Estimated by a model fitted to DFT

| Crystal | Functional | Remark | W_sep [J m⁻²] |
|---|---|---|---|
| hexagonal Hf(0001)/pyrite-type PdSb2(111) junction | ML-predicted r²SCAN+rVV10 | - | 3.2 |
| β-Co(100)/rhombohedral In6WO12(12-3-1) junction | ML-predicted r²SCAN+rVV10 | this method failed a lab check: work of separation | 1.9 |
| orthorhombic Y3Ge4(001)/cubic Ti2C(111) junction | ML-predicted r²SCAN+rVV10 | - | 3.3 |
| orthorhombic Mo2C(111)/orthorhombic BeSiN2(010) junction | ML-predicted r²SCAN+rVV10 | this method failed a lab check: work of separation | 2.6 |
| body-centered cubic Mo(100)/tetragonal CaO2(001) junction | ML-predicted r²SCAN+rVV10 | this method failed a lab check: work of separation | 6.1 |
| cubic LiZn(111)/CaF2-type NiSi2(111) junction | ML-predicted r²SCAN+rVV10 | - | 1.7 |
| tetragonal Mo3B2(100)/cubic TiN(100) junction | ML-predicted r²SCAN+rVV10 | - | 3.6 |
| orthorhombic Nb2B3(111)/cubic NbC(100) junction | ML-predicted r²SCAN+rVV10 | - | 2.9 |
| Ni(001) in contact with ScPO4(100) (zircon type) | ML-predicted r²SCAN+rVV10 | this method failed a lab check: a work of adhesion's change between two substrates | 0.9 |
| cubic InAs(110)/tetragonal AgGaS2(101) junction | ML-predicted r²SCAN+rVV10 | - | 0.8 |
| orthorhombic CaTi2O4(001)/orthorhombic Nb2B3(111) junction | ML-predicted r²SCAN+rVV10 | - | 2.1 |
| hexagonal Tm(0001)/rhombohedral Sb2Te3(0001) junction | ML-predicted r²SCAN+rVV10 | this method failed a lab check: work of separation | 1.9 |
| hexagonal Ru(0001)/monoclinic Pt3Si(10-1) junction | ML-predicted r²SCAN+rVV10 | - | 3.9 |
| Pnma Co2Si(101) on Fm-3m Th(100) | ML-predicted r²SCAN+rVV10 | - | 4 |
| P-62m Pt2Ge(10-10) on C2/m HgCdO2(100) | ML-predicted r²SCAN+rVV10 | this method failed a lab check: work of separation | 1.8 |
| Ce(111) in contact with MgB2(10−11) (aluminium diboride type) | ML-predicted r²SCAN+rVV10 | this method has passed no lab check, and failed one on pairs that react | 2.9 |
| Co2Si-type Ni2Ge(001)/orthorhombic Ni2Si(001) junction | ML-predicted r²SCAN+rVV10 | - | 5.1 |
| Zr(0001) in contact with BeO(11−20) (wurtzite type) | ML-predicted r²SCAN+rVV10 | this method failed a lab check: a work of adhesion's change between two substrates | 1.3 |
| Pnma Ni2Ge(100) on Pm-3m PbTiO3(110) | ML-predicted r²SCAN+rVV10 | this method failed a lab check: work of separation | 1.3 |
| Pm-3n V3Si(110) on P-6m2 TaN(10-11) | ML-predicted r²SCAN+rVV10 | - | 4.5 |
| Pm-3m TmTl(110) on P-3m1 Sm2O2S(01-11) | ML-predicted r²SCAN+rVV10 | this method failed a lab check: work of separation | 1.6 |
| Fm-3m NdTe(100) on P-3m1 Ta2C(01-11) | ML-predicted r²SCAN+rVV10 | - | 1.8 |
| CuAu-I-type MnPt(110)/tetragonal Pt2Si(112) junction | ML-predicted r²SCAN+rVV10 | - | 3.5 |
| pyrite-type PdAs2(110)/hexagonal WN(10-12) junction | ML-predicted r²SCAN+rVV10 | - | 3.2 |
| hexagonal TaSi2(10-10)/orthorhombic Nb3B4(001) junction | ML-predicted r²SCAN+rVV10 | - | 4.1 |
| Zn(0001) in contact with ZnF2(100) (rutile type) | ML-predicted r²SCAN+rVV10 | this method has passed no lab check, and failed one on pairs that react | 0.3 |
| monoclinic Pd7Se2(001)/tetragonal MnIr(112) junction | ML-predicted r²SCAN+rVV10 | - | 3.6 |
| hexagonal Zr5Si3(10-10)/orthorhombic perovskite SrNbO3(010) junction | ML-predicted r²SCAN+rVV10 | - | 3 |
| trigonal SrSb2O6(10-11)/rhombohedral MgTiO3(01-12) junction | ML-predicted r²SCAN+rVV10 | - | 1 |
| Pnma SrCaSi(100) on R-3m RbLaSe2(10-14) | ML-predicted r²SCAN+rVV10 | - | 0.8 |
| hexagonal Ti(10-10)/orthorhombic Sr2Sn(001) junction | ML-predicted r²SCAN+rVV10 | this method failed a lab check: work of separation | 1.8 |
| tetragonal TiAlN2(110) [rock salt (100)]/hexagonal YCuO2(11-20) junction | ML-predicted r²SCAN+rVV10 | this method failed a lab check: work of separation | 1.7 |